| Compound | Space group | Method | Interband imaginary permittivity ε″ at 0.5 eV |
|---|---|---|---|
| Ni3Pd2Te8 (nickel palladium telluride) | C2/m | ML-r2SCAN | 92 |
| SnTi8S16 (tin titanium sulfide) | P-3m1 | ML-r²SCAN+rVV10 | 7.4 |